Surrogate-model predictions

Crystal, System, Functional, Remark, Result
rhombohedral perovskite LaAlO3, nearest-neighbour pair of one Na atom in place of a host Al atom and Y occupying one Al site, ML-HSE06, shallow levels aren't counted, charge transition level (+2/+1) below the conduction band minimum 5.09 eV
"Hf0.5Zr0.5O2 in hafnia's polar orthorhombic form, with Hf and Zr in alternate (001) planes", W on the Hf sublattice and the V_Zr defect side by side, ML-predicted HSE06, -, binding energy of the -7 complex -1.18 eV